Estimates for ideal, clean interfaces

orthorhombic GeS(100)/chalcopyrite CuInTe2(001) / surrogate r2SCAN+rVV10 / W_sep 0.26 J/m²
hexagonal Re(0001)/trigonal Sb2Te(0001) / surrogate r2SCAN+rVV10 / W_sep 1.9 J/m²
fcc Pt(110)/orthorhombic BaAu2P4(001) / surrogate r2SCAN+rVV10 (remark: this method failed a lab check: work of separation) / W_sep 3.2 J/m²
P63/mmc Cr2AlC(0001) on Pnma Ni2Ge(100) / surrogate r2SCAN+rVV10 / W_sep 4.14 J/m²
hexagonal TaS2(0001)/bcc Ta(100) / surrogate r2SCAN+rVV10 / W_sep 3.15 J/m²
L12 Ni3Si(110)/tetragonal MoO2(100) / surrogate r2SCAN+rVV10 / W_sep 2.12 J/m²
Cmcm ZrSi2(010) on Pnma NaMgF3(010) / surrogate r2SCAN+rVV10 (remark: this method failed a lab check: work of separation) / W_sep 1.43 J/m²
tetragonal Mo3B2(100)/tetragonal RbN3(101) / surrogate r2SCAN+rVV10 (remark: this method failed a lab check: work of separation) / W_sep 0.95 J/m²
hcp Lu(10-10)/tetragonal ZrO2(100) / surrogate r2SCAN+rVV10 (remark: this method failed a lab check: work of separation) / W_sep 2.81 J/m²
tetragonal MgF2(100)/monoclinic ZrS3(001) / surrogate r2SCAN+rVV10 / W_sep 0.18 J/m²
hexagonal NdGa2(10-12)/tetragonal Zr2Si(101) / surrogate r2SCAN+rVV10 / W_sep 2.67 J/m²
tetragonal Ta2Se(001)/C15 YNi2(100) / surrogate r2SCAN+rVV10 / W_sep 1.48 J/m²